formula; space group; case; functional; remark; result
Mg23GeN16; P1, #1; (001) surface; ML-r2SCAN meta-GGA; -; surface formation energy 1.21 J m-2
CsY2Th6Al14Te2; R-3m, #166; (11-20) surface; ML-RPBE; -; O adsorption energy (RPBE) -2.33 eV
In0.125Al0.5625Ga0.3125P/GaAs0.3125P0.6875 on GaAs0.3125P0.6875(001); -; -; ML-HSE06 + spin-orbit coupling; this method failed a lab check; CBO (second layer relative to the first layer) 0.37 eV
C7H12N2O3; P-1, #2; -; ML-r2SCAN meta-GGA; -; isotropic average of the lattice thermal conductivity tensor at room temperature without isotopic disorder (phonon Boltzmann equation, r2SCAN meta-GGA) 1.72 W m-1 K-1
Sr2MgGe2O7; P-421m; As on O's site, in the growth that favours it most; ML-r2SCAN with HSE06 band edges; further charges may be stable; E_form (EF at midgap) 2.78 eV
Gd2Si2O7; Fd-3m; -; ML-r2SCAN+U; -; shear modulus μ 136 GPa
SrCdSnH2Cl2O3; P-1; -; ML-r2SCAN+rVV10; without LO-TO splitting; maximum zone-center phonon frequency (no LO-TO splitting) 3712 cm-1
amorphous Cu oxynitride with 20% N; -; -; ML-r2SCAN with HSE06's shift; "a learned potential made the glass; this method failed a lab check"; estimated Tauc optical gap 2.72 eV
GaCu2SiNi3W9; P-6m2; -; ML-r2SCAN meta-GGA; -; electrical resistivity at 300 K 41.9 μΩ·cm
Tl3Y3NpS8; R-3m, #166; v_Tl defect; ML-r2SCAN with HSE06 band edges; further charges may be stable; ε(1-/0) − Ev 0.14 eV
SrPdSnSe2S2; P4/nbm, #125; -; ML-r2SCAN meta-GGA; -; estimated E_gap 1.23 eV
amorphous Si11Ge10Te79; -; -; ML-r2SCAN+rVV10; a learned potential made the glass; formation energy 0.07 eV/atom